amorphous Ge₅₄As₂₀Se₂₆ by ML-r2SCAN with HSE06's shift (remark: a learned potential made the glass; this method failed a lab check) => estimated Tauc gap 0.53 eV
rhombohedral Mg₅In₆Ga₄Ge₅N₂₀ [R3̄, rhombohedral] by ML-r2SCAN+rVV10 => B0 158 GPa
triclinic Li₂MgHfNb₂Mo₃O₁₈ [P1, triclinic] by ML-DFT (r2SCAN) (remark: without LO-TO splitting) => ω_max(Γ) 966 cm^-1
In₀.₀₆₂₅Al₀.₃₁₂₅Ga₀.₆₂₅Sb/InAs₁₋ₓPₓ (x = 0.3125) heterostructure (substrate: Al₀.₂₅Ga₀.₇₅Sb(110)) by ML-HSE06 + SOC (remark: this method failed a lab check) => CBO (InAs₀.₆₈₇₅P₀.₃₁₂₅ − In₀.₀₆₂₅Al₀.₃₁₂₅Ga₀.₆₂₅Sb) -1.13 eV